# ML estimates for real and hypothetical materials

| compound | space group | theory | ρ_calc [g/cc] |
|---|---|---|---|
| SrRhMg6 | P4/mmm, No. 123 | ML-r²SCAN | 2.9 |
| Zn2In3Ge10P5 | Pmm2, No. 25 | ML-r²SCAN | 4.9 |